Estimates from a network trained on simulations for known or invented materials (not calculations).

melt-quenched amorphous Ge₀.₄Sb₀.₁₄S₀.₄₆ | ML-r2SCAN+D3 (remark: a learned potential made the glass) | per-atom formation energy: -0.12 eV/atom
melt-quenched amorphous Ga₀.₁₃Ge₀.₀₂Sb₀.₀₉S₀.₇₆ | ML-r2SCAN+D3 (remark: a learned potential made the glass) | per-atom formation energy: -0.21 eV/atom
melt-quenched amorphous Ge₀.₁₄Se₀.₈₆ | ML-r2SCAN+D3 (remark: a learned potential made the glass) | per-atom formation energy: -0.03 eV/atom
a-Ga₀.₆₄Si₀.₁₉As₀.₁₇ | ML-r2SCAN+D3 (remark: a learned potential made the glass) | per-atom formation energy: -0.43 eV/atom
melt-quenched amorphous Si₀.₂₇Sb₀.₀₅Se₀.₆₈ | ML-r2SCAN+D3 (remark: a learned potential made the glass) | per-atom formation energy: -0.32 eV/atom
melt-quenched amorphous SiTaOxNy (Si:Ta = 71:29, O:N = 86:14) | ML-DFT-r2SCAN (remark: a learned potential made the glass) | per-atom formation energy: -2.60 eV/atom
amorphous Si53La34Mg13 oxide | ML-DFT-r2SCAN (remark: a learned potential made the glass) | per-atom formation energy: -3.24 eV/atom
melt-quenched amorphous SiLaMgOxNy (Si:La:Mg = 71:26:3, O:N = 83:17) | ML-DFT-r2SCAN (remark: a learned potential made the glass) | per-atom formation energy: -2.79 eV/atom